According to ML-DFT (r2SCAN), a neutral O vacancy in BiMg2O2(AsO4) (Cmcm) (O-rich) has a unrelaxed formation energy of 3.80 eV. At the ML-r2SCAN with HSE06 band edges level, Cr on Zr's site in ZrO2 (Pbca) (remark: further charges may be stable) shows a transition level below conduction band (+1/0) of 4.24 eV.